A fitted model's guesses for materials that may not exist (not first-principles results):

ML-r²SCAN gives CoMn2C4 (space group Ibam) an average acoustic velocity of 4.83 km s⁻¹.
ML-r2SCAN+U gives WSeF2 (space group Pccn) an average acoustic velocity of 1.80 km s⁻¹.